Approximate values: calculated results with some random noise added.

Going by approximate DFT (r2SCAN), the (2+/0) level relative to the valence band maximum for a pair made of a H interstitial and a N monovacancy in Ga1 N1 (remark: the atom fills the vacancy) should be 0.98 eV.
Evaluating the (+/0) level relative to the valence band maximum for a pair made of a B monovacancy and a Si-on-As substitution in cubic BAs (F$\bar{4}$3m, cubic) (remark: at or just beyond a band edge in HSE06) with approximate hybrid DFT (HSE06) gives 0.1 eV.
For the (4+/2+) level relative to the valence band maximum of a pair made of a S-on-O substitution and a Ba-on-Hf substitution in monoclinic HfO$_2$ (P2$_1$/c, monoclinic) (remark: Ba_Hf–S_O(+4) may not be converged), approximate hybrid DFT (HSE06) yields about 1.44 eV.
Applied to a pair made of a Be-on-Si substitution and an Al-on-Si substitution in 4H-SiC (P6$_3$mc, hexagonal), approximate hybrid DFT (HSE06) gives the (2−/3−) level relative to the valence band maximum as 2.0 eV.
For a pair made of a substitutional Zn atom and a substitutional Sb atom in Si (remark: at or just beyond a band edge in HSE06), the (+/0) level relative to the valence band maximum at the approximate hybrid DFT (HSE06) level of theory is about -0.07 eV.
For the (3−/4−) level relative to the valence band maximum for a pair made of a Li-on-Ga substitution and a Li-on-Ga substitution in beta-Ga$_2$O$_3$ (remark: Li_Ga–Li_Ga(-4) may not be converged), the approximate PBE0 value is about 2.82 eV.
In this work, the (+/2−) level relative to the valence band maximum for a pair made of a Sc monovacancy and a Zr-on-Sc substitution in C-type Sc$_2$O$_3$ (remark: the host may rearrange around Zr_Sc–v_Sc(+1)) at the approximate DFT (r2SCAN) level is about 0.8 eV.
Note that the approximate DFT (r2SCAN) (2+/0) level relative to the valence band maximum for a pair made of an O monovacancy and a Si-on-Hf antisite in hafnon (HfSiO$_4$) is about 2.51 eV.
The approximate PBE0 number for the (+/0) level relative to the valence band maximum of a N monovacancy in N2 O1 Si2 (Cmc2$_1$, orthorhombic) (remark: v_N(0) can rearrange into a lower defect; v_N can rearrange into a lower defect) is about 3.6 eV.
The table lists the approximate PBE0 (7+/5+) level relative to the valence band maximum for C on O's site next to F on O's site in HfZrO4 (Pc, an ordered alloy) (remark: the host may rearrange around C_O–F_O(+7); C_O–F_O(+7) may not be converged; the host may rearrange around C_O–F_O(+5)) as 2.67 eV.
